Estimated by a model fitted to DFT

monoclinic HfO2 in P21/c, S on O's site next to Y on Hf's site / surrogate HSE06 (remark: shallow levels aren't counted) / ε(−1/+1) − E$_v$ 2.29 eV
Ca1 F2 in Fm$\bar{3}$m, yttrium-aluminum pair (Y$_{\mathrm{Ca}}$–Al$_{\mathrm{Ca}}$) / surrogate HSE06 (remark: shallow levels aren't counted) / ε(−2/0) − E$_v$ 9.17 eV
m-ZrO$_2$, lithium-calcium pair (Li$_{\mathrm{Zr}}$–Ca$_{\mathrm{Zr}}$) / ML-estimated HSE06 (remark: shallow levels aren't counted) / ε(−1/0) − E$_v$ 1.05 eV
zircon (ZrSiO$_4$), yttrium-tungsten pair (Y$_{\mathrm{Si}}$–W$_{\mathrm{Zr}}$) / estimated HSE06 (remark: shallow levels aren't counted) / ε(0/+1) − E$_v$ 3.45 eV
Ga1 P1, silicon-oxygen pair (Si$_{\mathrm{P}}$–O$_{\mathrm{P}}$) / ML-estimated HSE06 (remark: shallow levels aren't counted) / ε(−2/0) − E$_v$ 1.72 eV
wurtzite BeO in P6$_3$mc, iron-phosphorus pair (Fe$_{\mathrm{i}}$–P$_{\mathrm{Be}}$) / surrogate HSE06 (remark: shallow levels aren't counted) / ε(+3/+5) − E$_v$ 2.11 eV
zinc-blende GaAs in F-43m, Li on Ga's site next to interstitial Cl / surrogate HSE06 (remark: shallow levels aren't counted) / ε(−1/0) − E$_v$ 0.17 eV
cubic Y2O3 in Ia-3, Zn on Y's site next to interstitial H / surrogate HSE06 (remark: shallow levels aren't counted) / ε(0/+1) − E$_v$ 0.8 eV
alpha-quartz SiO$_2$ in P3$_2$21, rhenium-germanium pair (Re$_{\mathrm{Si}}$–Ge$_{\mathrm{Si}}$) / ML-estimated HSE06 (remark: shallow levels aren't counted) / ε(−1/0) − E$_v$ 5.97 eV
Ga1 N1, niobium-beryllium pair (Nb$_{\mathrm{Ga}}$–Be$_{\mathrm{Ga}}$) / estimated HSE06 (remark: shallow levels aren't counted) / ε(−1/0) − E$_v$ 3.17 eV
Ga1 In1 O4 Zn1 in P2/m, iron-beryllium pair (Fe$_{\mathrm{i}}$–Be$_{\mathrm{i}}$), alloy with ordered site occupancy / ML-estimated HSE06 (remark: shallow levels aren't counted) / ε(+2/+3) − E$_v$ 1.99 eV
Cu2 O1 in Pn$\bar{3}$m, tungsten-titanium pair (W$_{\mathrm{Cu}}$–Ti$_{\mathrm{Cu}}$) / estimated HSE06 (remark: shallow levels aren't counted) / ε(+1/+2) − E$_v$ 0.95 eV
Si, copper-iodine pair (Cu$_{\mathrm{i}}$–I$_{\mathrm{Si}}$) / ML-predicted HSE06 (remark: shallow levels aren't counted) / ε(+1/+2) − E$_v$ 0.62 eV
beta-Si$_3$N$_4$ in P6$_3$/m, potassium-beryllium pair (K$_{\mathrm{i}}$–Be$_{\mathrm{i}}$) / ML-HSE06 (remark: shallow levels aren't counted) / ε(−1/+1) − E$_v$ 4.47 eV
A-type La$_2$O$_3$, iron-nitrogen pair (Fe$_{\mathrm{i}}$–N$_{\mathrm{O}}$) / ML-HSE06 (remark: shallow levels aren't counted) / ε(+2/+3) − E$_v$ 1.67 eV
alpha-Al$_2$O$_3$ in R$\bar{3}$c, lithium-boron pair (Li$_{\mathrm{i}}$–B$_{\mathrm{Al}}$) / estimated HSE06 (remark: shallow levels aren't counted) / ε(−3/−1) − E$_v$ 8.05 eV
Si2N2O in Cmc21, Ga on O's site next to Ga on Si's site / ML-estimated HSE06 (remark: shallow levels aren't counted) / ε(−2/−1) − E$_v$ 4.31 eV
β-Ga$_2$O$_3$, nitrogen-iron pair (N$_{\mathrm{i}}$–Fe$_{\mathrm{Ga}}$) / ML-predicted HSE06 (remark: shallow levels aren't counted) / ε(−1/0) − E$_v$ 2.92 eV
3C-SiC in F-43m, O on Si's site next to Sn on C's site / surrogate HSE06 (remark: shallow levels aren't counted) / ε(0/+1) − E$_v$ 1.05 eV
Mg1 O1, carbon-aluminum pair (C$_{\mathrm{O}}$–Al$_{\mathrm{Mg}}$) / ML-predicted HSE06 (remark: shallow levels aren't counted) / ε(+1/+3) − E$_v$ 1.85 eV
ceria (CeO2) in Fm-3m, Si on Ce's site next to Sr on Ce's site / estimated HSE06 (remark: shallow levels aren't counted) / ε(−1/0) − E$_v$ 1.12 eV
c-In$_2$O$_3$, copper-indium pair (Cu$_{\mathrm{i}}$–In$_{\mathrm{O}}$) / ML-estimated HSE06 (remark: shallow levels aren't counted) / ε(+6/+7) − E$_v$ 0.55 eV
zircon-type HfSiO$_4$, carbon-titanium pair (C$_{\mathrm{i}}$–Ti$_{\mathrm{Si}}$) / ML-estimated HSE06 (remark: shallow levels aren't counted) / ε(−3/−2) − E$_v$ 5.97 eV
tetragonal SrTiO$_3$, vacancy-arsenic pair (V$_{\mathrm{Ti}}$–As$_{\mathrm{O}}$) / ML-predicted HSE06 (remark: shallow levels aren't counted) / ε(+1/+3) − E$_v$ 1.74 eV